Estimates, from a fitted model

Columns: ML-estimated bulk modulus [gigapascals]; ML-estimated Debye temperature [K]; ML-estimated linear thermal expansion coefficient [10⁻⁶/K]; ML-estimated shear modulus [GPa]
BaSi3Rh: 85 349 12.2 50.0
K0.95Na0.05FeS2O8: 36.2 394 14.5 26.1
V4AgBrO12: 60 329 13.0 23.6
BiSe$_{2}$: 34.5 150 14.6 14.8
FeP2Br12: 10.5 121 29.9 5.3
Eu$_{2}$MgTeSe$_{2}$: 44.3 212 12.7 24.5
Te$_{50}$N$_{2}$: 21.8 144 25.8 14.3
Au$_{0.14}$Pd$_{0.86}$Te$_{2}$: 62 207 13.8 26.0
Pd$_{0.16}$Rh$_{0.84}$: 253 445 9.0 122
ZrH$_{4}$: 84 572 12.6 51
ErTmO$_{3}$: 158 398 8.6 77
CdSb4Ir: 89 241 10.0 43.4
Al$_{0.6}$Fe$_{0.4}$O$_{2}$H: 136 717 8.4 78
Sr3Ca10IrO15: 109 492 11.7 61
BaSrAsF (P4/nmm): 40.4 245 19.9 23.0
Zn(BrO3)2: 20.8 244 35.4 14.9